Task: estimate the ML-r²SCAN result for amorphous Se74Al16La10 oxynitride with 39% N (remark: a learned potential made the glass).
Answer: predicted bandgap with tail states 2.29 eV